Estimated by a model fitted to DFT

crystal & symmetry & case & theory & remark & result \\
\hline
cuprite Cu2O & - & substitutional Cd on the Cu site immediately neighbouring substitutional P on the O site & ML-predicted HSE06 & - & binding energy for Cd_Cu(+1) + P_O(-1) → Cd_Cu–P_O(0) 0.96 eV \\
bixbyite Sc2O3 & - & complex of Y at a Sc site and a N_i interstitial & estimated HSE06 & - & binding energy at E_F = the conduction band's bottom 0.53 eV \\
monoclinic HfO2 & - & first-neighbour pair formed by N on the O sublattice and substitutional Te on the O site & ML-HSE06 & shallow levels aren't counted & +1/-1 thermodynamic level (from VBM) 2.82 eV \\
rutile (TiO2) & - & Ge substituting for Ti and Mg substituting for Ti on neighbouring sites & estimated HSE06 & - & complex binding energy, Ge_Ti(0) + Mg_Ti(0) → Ge_Ti–Mg_Ti(0) 0.17 eV \\
HfZrO4 & - & +1 state of Cu interstitial, ordered ferroelectric & ML-HSE06 & - & migration barrier 1.2 eV \\
monoclinic ZrO2 & - & complex of a single O vacancy and Fe on the Zr sublattice at nearest-neighbour separation & surrogate HSE06 & shallow levels aren't counted & ε(0/-1) referenced to the valence band edge 4.3 eV \\
AlAs & F-43m & vacancy-assisted B on Al sites (with V_Al) in the -3 charge state, zinc-blende & ML-r2SCAN & - & migration barrier 2.21 eV \\
In0.5Ga0.5As, with In and Ga in alternate (001) planes (the real alloy is mostly random) & - & interstitial Sn atoms, q = 0 & ML-estimated r2SCAN & - & long-range migration barrier 0.64 eV \\
bulk 2H-WS2 & - & complex of substitutional Mo on the W sublattice and a F interstitial & ML-estimated HSE06 & - & binding energy for E_F pinned at the conduction band's bottom -0.07 eV \\
wurtzite BeO & - & Be-site P with an adjacent Be vacancy carrying total charge +1 & ML-predicted r2SCAN & - & rate-limiting migration barrier 2.83 eV \\
zinc-blende ZnS & F-43m & complex of Ta substituting for Zn and the Hf-on-Zn substitution at nearest-neighbour separation & surrogate HSE06 & shallow levels aren't counted & +3/+2 level, VBM-referenced 1.9 eV \\
cubic BN & - & K on interstitial sites in charge state +1 & estimated HSE06 & - & long-range migration barrier 1.76 eV \\
wurtzite ZnO & - & Ca-on-Zn substitution in the first coordination shell of F occupying one O site & ML-predicted HSE06 & - & neutral binding energy 0.21 eV \\
4H-SiC & - & substitutional B on the C site in the first coordination shell of Cu at an interstitial site & surrogate HSE06 & - & charge-neutral pair binding energy 3.32 eV \\
InGaZnO4 & P2/m & 1NN complex of Na at a site normally held by Ga with Br occupying one O site, an ordered alloy & ML-estimated HSE06 & shallow levels aren't counted & thermodynamic charge transition level (+3/+1) from the valence band 0.48 eV \\
hexagonal La2O3 & - & Zr occupying one La site and substitutional Cd on the La site side by side & ML-predicted HSE06 & - & binding energy associated with Cd_La(+1) + Zr_La(+1) → Cd_La–Zr_La(+2) 0.37 eV \\
wurtzite AlN & - & Mg on Al's site next to interstitial Co & surrogate HSE06 & shallow levels aren't counted & ε(0/-1) − E_V 5.11 eV \\
zinc-blende SiGe & - & C substituting for Ge immediately neighbouring the Sn_Ge substitutional defect, an ordered alloy & ML-predicted HSE06 & - & association energy for C_Ge(0) + Sn_Ge(0) → C_Ge–Sn_Ge(0) 0.14 eV \\
alpha-quartz SiO2 & P3221 & first-neighbour pair formed by the Y-on-Si substitution and Hf on the Si sublattice & ML-HSE06 & shallow levels aren't counted & ε(+1/0) − E_V 1.18 eV \\
bixbyite In2O3 & - & C interstitial in charge state +2 & surrogate HSE06 & - & migration barrier 1.69 eV \\
rutile SnO2 & - & one C atom in place of a host Sn atom adjacent to substitutional Zn on the Sn site & estimated HSE06 & - & association energy for C_Sn(+1) + Zn_Sn(0) → C_Sn–Zn_Sn(+1) 1.4 eV \\
Ge & - & P substituting Ge and migrating via a Ge vacancy with charge 0, diamond-cubic & ML-predicted r2SCAN & - & diffusion barrier 1.32 eV \\
silicon & - & O substituting for Si in the first coordination shell of an extra Mn atom between lattice sites & surrogate HSE06 & - & binding energy of the complex formed via O_Si(0) + Mn_i(0) → O_Si–Mn_i(0) 2.15 eV \\
bixbyite Y2O3 & - & first-neighbour pair formed by substitutional Ga on the Y site and a single Si atom replacing Y & ML-predicted HSE06 & shallow levels aren't counted & -2/-3 ionization level above the VBM 5.2 eV \\